Estimates, from a fitted model

Columns: ML-estimated volume per atom [Å³]; ML-estimated volume modulus [GPa]; ML-estimated formation enthalpy [eV/atom]; ML-estimated room-temperature thermal conductivity [W/(cm K)]; ML-estimated shear modulus [gigapascals]
K2Fe3Se4 is 24 25 -0.79 0.0192 12
CuPb is 20 65 0.04 0.496 25
CaC₃Ti₈ON₆ is 10.3 230 -1.61 0.155 150
KBH₃C₂NF₄ is 11.8 13 -1.59 0.0125 7.2
tin arsenide (SnAs₂) (Pa3̄) is 23 57 -0.08 0.149 31
Sm₃Ir₂ClO₈ (Pnma) is 13.5 140 -2.47 0.0224 49
Sr2FeVO6 is 12.2 150 -2.75 0.0356 66
NdB₅BrO₁₁ is 13.9 63 -2.54 0.0339 33
Sb₀.₅N₀.₅ is 16.9 51 0.20 0.121 43
Nd0.9Ho2.1Fe0.1Al1.6Te7 is 31 45 -1.22 0.0066 22
ytterbium manganese lead oxide (YbMn₄Pb₃O₁₂) is 12.0 120 -1.95 0.0184 61
Pt1.2Pd18.8Te7 is 16.8 130 -0.32 0.077 27
Pb(Nb3Te4)2 is 25 72 -0.53 0.0133 37
Fe-Co compound Fe₀.₆Co₀.₄ is 11.7 180 -0.11 1.15 80
Co₀.₁₁Ni₀.₈₆Bi₀.₈₄₁₅Sb₀.₁₄₈₅As₁.₀₂O₅ is 12.9 77 -1.41 0.0210 40
Mg0.9Cu0.1F2 is 10.9 90 -3.65 0.057 51
Li-In-Al compound LiIn₀.₇₅Al₂.₂₅ is 18.6 55 -0.15 0.73 28
YbGeH₅SiO₇ is 10.3 60 -2.02 0.0296 33
Cs₂RbPO₄ is 21 33 -2.46 0.0076 12
terbium titanium chloride (Tb₂Ti₇Cl₈) is 21 47 -1.61 0.0196 26
strontium nickel germanide (SrNiGe₃) is 19.1 77 -0.48 0.286 41
MnNdAgSe3 is 24 54 -1.21 0.0084 24
Ga₅O₂₅Se₂Sr₆Ta₃ is 14.2 90 -2.68 0.0119 43
MnCSeNO4 is 13.7 37 -1.08 0.0196 17